Calculated results with some random noise added

approximate r2SCAN gives the Mo interstitial in the +2 charge state in HfO2 (Pca21) (polar orthorhombic) (remark: If the spin changes on the way, to 2 unpaired electrons, the barrier in r2SCAN could be as low as 2.79 eV; If the spin changes on the way, to 2 unpaired electrons, the barrier in HSE06 could be as low as 2.98 eV) a migration barrier (along [1 0 0]) of 3.03 eV.